glassy Ta2O5-doped Al2O3 (18 mol% Ta2O5) by ML-HSE06 hybrid DFT (remark: a learned potential made the glass) → estimated band gap (tail states included) 5.12 eV
amorphous Al44Si38Y18 oxide by ML-HSE06 hybrid DFT (remark: a learned potential made the glass) → estimated band gap (tail states included) 5.63 eV
amorphous As5Ga4Se80S11 by ML-r2SCAN+D3 (remark: a learned potential made the glass) → estimated electronic band gap ignoring tail states 1.55 eV
glassy S63Sb27Te10 by ML-r2SCAN+D3 (remark: a learned potential made the glass) → estimated electronic band gap ignoring tail states 1.24 eV